Surrogate-model predictions

wurtzite BeO in P63mc, F on O's site next to In on Be's site by ML-estimated HSE06 (remark: shallow levels aren't counted) → ε(-2/-4) referenced to the valence band edge 9.28 eV
wurtzite GaN, first-neighbour pair formed by N occupying one Ga site and interstitial H by surrogate HSE06 → neutral binding energy 3.63 eV
4H-SiC in P63mc, Mg on Si's site next to Mn on C's site by ML-HSE06 → charge-conserving binding energy for Mg_Si(0) + Mn_C(+1) → Mg_Si–Mn_C(+1) 3.13 eV
baddeleyite-type HfO2, I_O-N_O complex by estimated HSE06 → fixed-charge binding energy for I_O(-1) + N_O(-1) → I_O–N_O(-2) 0.18 eV
rock-salt MgO, Na_i [+1] by ML-estimated HSE06 → diffusion barrier 1.27 eV
crystalline InGaZnO4, with Ga and Zn ordered in rows, Ge on Zn's site next to Ta on In's site by ML-HSE06 → energy released by the reaction Ge_Zn(+2) + Ta_In(+2) + 2 e⁻ → Ge_Zn–Ta_In(+2) -0.86 eV
diamond cubic Si in Fd-3m, complex of Au in place of one Si atom and a N atom at an interstitial site by ML-predicted HSE06 (remark: shallow levels aren't counted) → 0/-1 thermodynamic level (from VBM) 0.73 eV
rhombohedral YOF, interstitially diffusing Pd in charge state +2 by surrogate r2SCAN → migration energy 2.1 eV
zircon-type ZrSiO4, Be at a Si site next to Fe on the Si site by ML-predicted HSE06 → binding energy (positive if they attract) (Be_Si(-1) + Fe_Si(0) → Be_Si–Fe_Si(-1)) 0.73 eV
wurtzite AlN, Na_Al-V_Al pair by ML-HSE06 (remark: shallow levels aren't counted) → energy of the -2/-3 transition above the valence band top 2.96 eV
h-BN in P63/mmc, Li_i defect and one O atom in place of a host N atom on neighbouring sites by ML-estimated HSE06 → binding energy (positive if they attract) (Fermi level at mid-gap) -1.74 eV
bixbyite In2O3 in Ia-3, Sn_In substitutional defect and substitutional S on the O site on neighbouring sites by ML-estimated HSE06 → fixed-charge binding energy for S_O(+4) + Sn_In(+1) → S_O–Sn_In(+5) -1.43 eV